We used a machine-learned model to estimate what the named method would give for every value below; these are not calculations or measurements. Some random noise has been added.

Next is the Ti2AlN/Si(001) interface with S at an interstitial site (remark: an idealized interface), where estimated r2SCAN puts the interface segregation energy (referenced to the dopant inside the semiconductor, negative if the best interface site attracts it) at -2.1 eV.
The entry for substitutional Se at the junction of Ag and Si(110) (remark: an idealized interface) records the estimated r2SCAN interface segregation energy (referenced to the dopant inside the semiconductor, negative if the best interface site attracts it) as about -2.39 eV.
This section concerns the interface between CoAl(110) and MoB2(10-14) (rhombohedral MoB2 structure) containing H at 4.3 atoms per nm² (remark: this method has passed no lab check, and failed one on pairs that react), whose relaxed film-substrate work of separation in estimated r2SCAN+rVV10 is 3.2 J/m2.
Turning to the first-neighbour pair formed by one In atom in place of a host Mo atom and an interstitial Cu atom in bulk 2H-MoS2, the estimated HSE06 pair binding strength (energy by which the neutral pair lies below its separate neutral constituents) amounts to 1.34 eV.
In the estimated HSE06 description of the first-neighbour pair formed by the Mg-on-B substitution and the Cl interstitial in BN (F-43m), the binding energy (neutral pair relative to its separate neutral parts, positive if bound) is 2.1 eV.
As for Y2O3(110) (bixbyite structure) covered first with Si at a dose of 1.1e15 cm^-2 and then with V(110) (remark: not checked against measurements), the relaxed interfacial work of separation with estimated r2SCAN comes out at 1.4 J/m2.
Q: What is the estimated r2SCAN best-site segregation energy for one Ni atom in an interstitial position at an interface site in the TaPd2/Ge(110) stack (remark: an idealized interface)? A: about -2.32 eV.
The relaxed work of adhesion that estimated r2SCAN+rVV10 assigns to Re(0001) bonded to zircon-type YVO4(100) with Zr at a coverage of 0.50 ML in between (remark: this method failed a lab check: a work of adhesion's change between two substrates) is 2.4 J/m².
The complex binding energy (sum of the two neutral formation energies minus that of the neutral pair) obtained with estimated HSE06 for a defect pair in cuprite Cu2O with vanadium substituting for Cu next to the C_i defect is 2.7 eV.
Based on estimated HSE06, the binding energy (energy released when two neutral defects form a neutral pair) for Sb substituting for O adjacent to a single Fe interstitial in wurtzite BeO is estimated at about 4.5 eV.
In the estimated r2SCAN+rVV10 description of the Ag(111)/spinel-type MgAl2O4(001) interface after the addition of Si at an areal density of 7.7 nm^-2 (remark: this method failed a lab check: a work of adhesion's change between two substrates), the relaxed adhesion energy (work per area to split the interface, minimized over which surface keeps the impurity) is about 0.44 J/m².
Estimated HSE06 predicts the attachment energy (one extra neutral interstitial joining a neutral cluster, positive if bound) for a monovacancy with three Ga substituted in its first shell in Ge after capturing interstitial H to be 1.98 eV.
Estimated HSE06 | F substituting for O immediately neighbouring substitutional P on the Hf site in HfZrO4 | binding energy (drop in energy from two distant neutral defects to one neutral pair) | 0.4 eV
System: the In-on-Si substitution at the interface between Zn and Si(110) (remark: an idealized interface); functional: estimated r2SCAN; segregation energy (energy change on moving the dopant from inside the semiconductor to its most stable interface site): -1.4 eV.
[estimated HSE06] The neutral binding energy (referenced to the two isolated neutral defects, positive if pairing is favoured) for a defect pair in zinc-blende AlAs with one Si atom in place of a host Al atom next to one Na atom in place of a host Al atom is 1.9 eV.
[estimated r2SCAN] The relaxed work of separation (impurity left on the energetically preferred surface) for a layer of Zn(0001) on a substrate of CrB-type NbB(111) with 4.9e14 Cl atoms per square centimetre sandwiched between them (remark: not checked against measurements) is about 0.62 J/m2.
Our estimated r2SCAN estimate of the solute segregation energy (energy with the dopant at its preferred interface site less that with it in the semiconductor) for a substitutional B atom at the boundary between Si(110) and a film of PdSi (remark: an idealized interface) is about -0.4 eV.
If you need the relaxed film-substrate work of separation for the Cd(0001)/rhenium diboride-type ReB2(10-10) interface after the addition of H at 0.92 monolayer coverage (remark: not checked against measurements), estimated r2SCAN gives about 0.6 J/m2.
